Neural-network predictions (not calculations).

formula	symmetry	system	theory	site-exchange energy for two neighboring atoms [eV]
Ag₂MgSnS₄	R32, No. 155	Ag–Mg antisite pair, charge: 0	ML-r²SCAN	0.3
ZrTiMoO₇	P2₁/c, No. 14	O–Mo antisite pair, charge: 0	ML-r2SCAN+rVV10	8.2
SrAu2Sn2	I4/mmm	Au and Sn on each other's sites, charge: 0	ML-r²SCAN	0.7
Sr₃Ru₄O₁₂	I4/mmm, No. 139	Sr–Ru antisite pair, charge: 0	ML-r²SCAN	4.1
SnO₂	I4/m, No. 87	Sn–O antisite pair, charge: 0	ML-r²SCAN	9.2
FeCuZn₃	P2₁/m, No. 11	Zn–Fe antisite pair, charge: 0	ML-r²SCAN	0.0
Ta3Ti2Nb9Mo14	P-1	Mo and Nb on each other's sites, charge: 0	ML-r²SCAN	-0.2
Cu₃NiO₆	R3, No. 146	Ni–Cu antisite pair, charge: 0	ML-r2SCAN+U	0.0
LaAl15Zn5Ag2	Cc	Al and Ag on each other's sites, charge: 0	ML-r²SCAN	0.0
Ba₇Nb₆O₂₁	R3̄, No. 148	Nb–Ba antisite pair, charge: 0	ML-r²SCAN	4.8
Rh₃PdSi₂	Pmc2₁, No. 26	Rh–Pd antisite pair, charge: 0	ML-r²SCAN	0.3
TiGeO4	R-3	Ge and Ti on each other's sites, charge: 0	ML-r²SCAN	0.5
CaFeIrSi₂	I4̄m2, No. 119	Fe–Ir antisite pair, charge: 0	ML-r²SCAN	0.1
Sr₅La₅Si₆Ag₂	P6̄m2, No. 187	Si–Ag antisite pair, charge: 0	ML-r²SCAN	0.5
ZrNb2CuRh2O11	Imm2	Zr and Nb on each other's sites, charge: 0	ML-r²SCAN	-0.2
Ca₃V₁₅In₂	C2/m, No. 12	Ca–V antisite pair, charge: 0	ML-r²SCAN	1.7